Rough figures, taken from calculations and perturbed at random.

Estimated energy on the substitutional site in the fifth atomic layer of Si relative to the main interface site for magnesium occupying Ge or Si lattice sites at the interface of Si₀.₇₅Ge₀.₂₅ on (110)-oriented silicon (1.19×10¹⁴ per cm²) (remark: another sort of site lies lower; the alloy is an ordered stand-in) (approximate r²SCAN): about 0.18 eV.
The approximate HSE prediction for the (+/2-) level relative to the valence band maximum of a Sc vacancy adjacent to a Zr-on-Sc substitution in C-type O₃Sc₂ (remark: the host may rearrange around Zr_Sc–v_Sc(+1)) is about 1.35 eV.
We report the approximate HSE binding energy of the complex for neutral defects (positive = bound) for H in an interstitial position adjacent to a N-on-O substitution in α-OSn as about 1.52 eV.
For As_Si at the a-Ti₀.₅₀Si₀.₅₀/Si contact (plane 4, site 1, 4 Si neighbours, wide sample 10), the shift in the Schottky barrier for electrons expected from approximate r²SCAN (VASP, relaxed) is about -0.29 eV.
System: a crystalline Mo₃NbC₄ gate electrode on a-HfO₂, with 2 O/nm² at the interface (remark: a learned potential made the glass); functional: approximate r²SCAN; unrelaxed interfacial separation energy per unit area: about 2.66 J/m2.
Entry for aluminum replacing germanium or silicon at the interface of Si₀.₅Ge₀.₅ grown on (001)-oriented germanium (1.55×10¹⁴ per cm²) (remark: the alloy is an ordered stand-in): approximate r²SCAN energy of segregation from the germanium interior to the interface = 0.01 eV.
For reference, the approximate r²SCAN with HSE06 band edges hole injection barrier for CoSi deposited on AlGaN₂ (10-10) (remark: this method failed its lab check) is about 2.37 eV.
The approximate HSE value of the metastable (0/-) level's depth below the conduction band minimum for a N-on-O substitution adjacent to a N-on-O substitution in wurtzite OZn (P6₃mc, hexagonal) is about 1.89 eV.
Evaluating the binding energy of the complex for neutral defects (positive = bound) for a Cl-on-O substitution adjacent to an Al-on-Zn substitution in wurtzite OZn with approximate HSE gives -0.6 eV.
We report the approximate r²SCAN+rVV10 with HSE06 band edges conduction band offset of SrS₂ with respect to InAs for a SrS₂ (001)/InAs (100) stack as about 2.3 eV.
Checked the approximate HSE (5+/3+) level relative to the valence band maximum for an In-on-Ga substitution adjacent to a C-on-N substitution in hexagonal GaN (remark: C_N–In_Ga(+5) may not be converged) and got about -0.27 eV.
Checked the approximate HSE metastable (5+/4+) level's depth below the conduction band minimum for N on O's site in HfO2 (Pca21) (remark: the host may rearrange around N_O(+5); N_O(+5) may not be converged) and got about 5.5 eV.
The conduction band offset of AlAs with respect to In₀.₄₃₇₅Al₀.₁₂₅Ga₀.₄₃₇₅P that approximate HSE06 with spin–orbit coupling assigns to the interface of In₀.₄₃₇₅Al₀.₁₂₅Ga₀.₄₃₇₅P with AlAs, coherently strained to (001)-oriented GaAs is -0.41 eV.
The migration barrier ΔEm in all three dimensions (upper limit) for Ruᵢ diffusion in rhombohedral FOY (q = +2) (remark: r2SCAN's barrier changed by +0.42 eV from the smaller supercell to the larger, so it may not be converged in the cell's size; In r2SCAN the search met a form with two or more host atoms on other elements' sites, 3.0 eV under the path's top; If the spin changes on the way, to 2 unpaired electrons, the barrier in r2SCAN could be as low as 4.18 eV; If the spin changes on the way, to 2 unpaired electrons, the barrier in HSE06 could be as low as 4.18 eV), according to approximate r²SCAN, is about 5.4 eV.
Method: approximate r²SCAN+rVV10 with HSE06 band edges; property: hole injection barrier; structure: the TiSb₂ (110)/tetragonal BaTiO₃ (100) interface (remark: this method failed a lab check: a barrier's change between two metals on one substrate); value: about 3.32 eV.
The predicted (0/-) level relative to the valence band maximum for H in an interstitial position adjacent to a Nb-on-Hf substitution in monoclinic HfO₂, using approximate r²SCAN, is 3.4 eV.
As for Pnma PtSi(011) on Pnma GeS(100) (remark: this method failed a lab check: a barrier's change between two metals on one substrate), the electron injection barrier with approximate r²SCAN+rVV10 with HSE06 band edges comes out at about 0.45 eV.
